Estimates, from a fitted model

# ML-estimated electron affinity [eV]; ML-estimated average atomic volume [Å³/atom]
GeO, 3.72 15.04
Al8Ga5As13, 3.97 22.7
BaInSe2, 3.14 30.7
CH6NOsBr3, 3.62 14.87
Nd2Tm4O9, 0.97 14.72
BaNi2SnSe4, 3.91 23.7
K2O0.5S0.5, 0.56 27.9
CaCu2SnS4, 3.82 21.8